Rough figures, taken from calculations and perturbed at random

formula; space group; system; functional; remark; result
monoclinic HfO2; P21/c; S on O's site next to W on Hf's site; approximate HSE06; a level of S_O–W_Hf may be missing; distance of the +1/0 level below the conduction band 2.97 eV
wurtzite GaN; -; substitutional Sn on the Ga sublattice beside Mn on the Ga site; approximate HSE06; -; +1/0 ionization level above the VBM 1.04 eV
diamond cubic Si; Fd-3m; complex of an Au_Si substitution and an indium atom occupying a silicon site; approximate HSE06; -; binding energy of the pair in charge state 0 1.65 eV